These calculated values have been blurred a little, so none is exact.

Applied to the Mo–H complex (Mo_In–H_i) in bixbyite indium(III) oxide, approximate HSE06 gives the binding energy (positive = bound) for neutral pair from neutral constituents as about -0.52 eV.
At the approximate HSE06 level, the binding energy (positive = bound) for neutral pair from neutral constituents for the O–Sc complex (O_N–Sc_Al) in wurtzite aluminum nitride is about 0.4 eV.
Next is the Si–Si complex (Si_Al–Si_Al) in rhombohedral perovskite LAO, where approximate HSE06 puts the binding energy (positive = bound) for neutral pair from neutral constituents at about 0.20 eV.
Estimated binding energy (positive = bound) for neutral pair from neutral constituents for the W–O complex (W_Hf–O_i) in monoclinic hafnia (#14) (approximate HSE06): about 2.58 eV.
Applied to Al on Hf's site next to Ta on Hf's site in monoclinic HfO2 (P21/c), approximate HSE06 gives the binding energy (positive = bound) for neutral pair from neutral constituents as about 4.26 eV.
